{"formula": "gold", "case": "single tungsten impurity atom", "xc": "ML-r²SCAN", "E_sol relative to the pure solute element [eV]": 2.44}
{"formula": "K3ScS3", "sg": "#12", "xc": "ML-HSE06", "estimated energy gap [eV]": 3.78}
{"formula": "Hf(10-10)/monolayer phosphorene", "xc": "ML-r2SCAN+rVV10 with HSE06 band edges", "remark": "this method failed a lab check", "electron injection barrier [eV]": 1.01}
{"formula": "film of RuO2(100) (P42/mnm) on Si3N4(10-10) (P31c)", "xc": "ML-r2SCAN+rVV10", "remark": "this method failed a lab check", "ideal work of separation [J m⁻²]": 2.59}
{"formula": "Ti12Fe12N5", "sg": "#216", "xc": "ML-HSE06", "estimated energy gap [eV]": 0.00}
{"formula": "Ag2CdSiTe2S2", "sg": "#5", "case": "diffusion of interstitial Ag, ion charge: 1, path: the easiest", "xc": "ML-r2SCAN on a learned potential's paths", "activation barrier for hopping [eV]": 0.13}
{"formula": "Sm2Rh3Zn", "sg": "#166", "case": "pair of Rh_Zn and Zn_Rh antisite defects, charge: 0", "xc": "ML-r²SCAN", "energy required to interchange two atoms on nearby lattice sites [eV]": 0.95}
{"formula": "CdC5ONH5I2", "sg": "#15", "xc": "ML-r2SCAN and r2SCAN+rVV10", "static dielectric constant ε_0": 5.28}
{"formula": "La12Mn7Fe2Mo6", "sg": "#25", "xc": "ML-r²SCAN", "incompressibility [GPa]": 47.5}
{"formula": "Ba4Ge3S10", "sg": "I4/mmm", "xc": "ML-r2SCANh", "high-frequency dielectric constant ε_∞": 4.86}
{"formula": "palladium", "case": "single cobalt impurity atom", "xc": "ML-r²SCAN", "E_sol relative to the pure solute element [eV]": -0.13}
{"formula": "Ti2AsN", "sg": "#160", "xc": "ML-r²SCAN", "estimated energy gap [eV]": 0.00}
{"formula": "VTe3PtS7", "sg": "#19", "xc": "ML-HSE06", "high-frequency dielectric constant ε_∞": 8.5}
{"formula": "La7Zn5PtAu7", "sg": "#5", "xc": "ML-r²SCAN", "E_f [eV atom⁻¹]": -0.78}
{"formula": "SrNbReS7", "sg": "#4", "xc": "ML-r²SCAN", "E_f [eV atom⁻¹]": -1.04}
{"formula": "Ga5SnSb3Te", "sg": "#1", "xc": "ML-r2SCAN+rVV10", "incompressibility [GPa]": 52}
{"formula": "ScNi2Ge3", "sg": "#139", "xc": "ML-r²SCAN", "plasma energy ħω_p (r2SCAN) [eV]": 4.22}
{"formula": "Sr2Ca3Au2 (001) surface", "sg": "#12", "xc": "ML-r²SCAN", "surface energy γ [J m⁻²]": 0.47}
{"formula": "CaSc2P2", "sg": "I4/mmm", "xc": "ML-r²SCAN", "estimated energy gap [eV]": 0.00}
{"formula": "RbV2O4", "sg": "Pmmn", "xc": "ML-r2SCAN, quasi-harmonic to first order", "mean linear thermal expansion coefficient at 300 K from r2SCAN [ppm/°C]": 12.0}
{"formula": "HfFe4", "sg": "#87", "xc": "ML-r²SCAN", "plasma energy ħω_p [eV]": 4.24}
{"formula": "Ag2VO3(OH)", "sg": "P21", "case": "Mn on V's site", "xc": "ML-DD-RSH-CAM", "remark": "further charges may be stable", "trap level E_t − E_v (-1/0) [eV]": 1.41}
{"formula": "C4H14CdBr2N2O5S", "sg": "P21", "xc": "ML-r2SCAN+rVV10", "incompressibility [GPa]": 21.1}
{"formula": "glassy Hf0.55B0.45Ox", "xc": "ML-r²SCAN", "remark": "a learned potential made the glass", "DC dielectric constant": 11.8}
{"formula": "junction between LaSc0.75Ga0.25O3 and SrTiO3, strained to LaGaO3 (001)", "xc": "an ML model of a dielectric-dependent hybrid + spin-orbit coupling", "remark": "this method failed a lab check", "band offset VBM(LaGa0.25Sc0.75O3) − VBM(SrTiO3) [eV]": -0.19}
{"formula": "ErH2/CdSe(10-10) interface", "xc": "ML-r²SCAN", "interfacial energy [J m⁻²]": -0.91}
{"formula": "PrIrO3", "sg": "#62", "xc": "ML-r2SCAN, quasi-harmonic to first order", "mean linear thermal expansion coefficient at 300 K from r2SCAN [ppm/°C]": 6.1}
{"formula": "ordered TiGe1.5Si0.5", "sg": "#20", "xc": "ML-HSE06", "estimated energy gap [eV]": 0.00}
{"formula": "PrIrTe (100) surface", "sg": "#216", "xc": "ML-r²SCAN", "surface energy γ [J m⁻²]": 0.86}
{"formula": "tungsten", "case": "single iridium impurity atom", "xc": "ML-r²SCAN", "E_sol relative to the pure solute element [eV]": 0.73}
{"formula": "AgMg2InS4", "sg": "P2", "xc": "ML-r²SCAN", "average lattice thermal conductivity κ_L at 300 K without isotope scattering (Boltzmann transport equation, r2SCAN) [W/m·K]": 2.30}
{"formula": "Sr3P2O8(0001) (R-3m) deposited on LiZnN(100) (F-43m)", "xc": "ML-r2SCAN+rVV10 with HSE06 band edges", "band offset VBM(Sr3P2O8) − VBM(LiZnN) [eV]": -3.74}